Formula; Symmetry; Method; Mean electron mass [m_e]
C21H14BrFO2S; P-1, No. 2; ML-r2SCAN+rVV10; 7